Surrogate-model predictions:

ML-r²SCAN run on amorphous Sn56Ga21In12Zn11 oxide (remark: a learned potential made the glass) finished: static k value = 14.3